Calculated results with some random noise added

approximate HSE06 run on monoclinic hafnium dioxide, (In_Hf + Sr_Hf) complex (remark: the host may rearrange around In_Hf–Sr_Hf(+2); the host may rearrange around In_Hf–Sr_Hf(0)) finished: (0/2+) transition level above the valence band = 0.15 eV